These calculated values have been blurred a little, so none is exact

With approximate DFT-r2SCAN, we obtain for interstitial Br diffusion in cubic C1 Si1 (F-43m) (3C, 1+ charge state) (remark: r2SCAN's barrier changed by -0.31 eV from the smaller supercell to the larger, so it may not be converged in the cell's size; In r2SCAN a form with the displaced host atom further from the guest, or the host further rearranged, lies up to 0.4 eV below the lowest compact form) an E_mig for 3D diffusion of 1.8 eV.

Calculations on a B–B defect pair (B_Ga–B_Ga) in wurtzite GaN (P63mc) with approximate DFT-HSE06 yield a binding energy E_b (B_Ga× + B_Ga• ⇌ (B_Ga-B_Ga)•, > 0 is attractive) of 0.6 eV.

With approximate DFT-HSE06, we obtain for C on O's site next to a vacancy of O in monoclinic ZrO2 (P21/c) (remark: C_O–v_O(+6) may not be converged) a charge-state transition level (6+/0) referenced to the VBM of 2.53 eV.

With approximate DFT-HSE06, we obtain for an O–Hf defect pair (O_i–Hf_Si) in beta-Si3N4 (remark: the host may rearrange around O_i(-2)) a binding energy E_b (Hf_Si× + O_i′′ ⇌ (Hf_Si-O_i)′′, > 0 is attractive) of 1.73 eV.

Calculations on a Ti–Si defect pair (Ti_Hf–Si_Hf) in orthorhombic Hf1 O2 (Pca21) with approximate DFT-HSE06 yield a charge-state transition level (-/2-) referenced to the VBM of 4.91 eV.

Calculations on Au on Si's site next to Ge on Si's site in diamond cubic Si (Fd-3m) with approximate DFT-HSE06 (remark: at or just beyond a band edge in HSE06) yield a charge-state transition level (-/2-) referenced to the VBM of 1.31 eV.

Calculations on N on O's site next to Zn on Ga's site in beta-Ga2O3 (C2/m) with approximate DFT-HSE06 yield a binding energy E_b (N_O• + Zn_Ga′ ⇌ (N_O-Zn_Ga)×, > 0 is attractive) of 0.18 eV.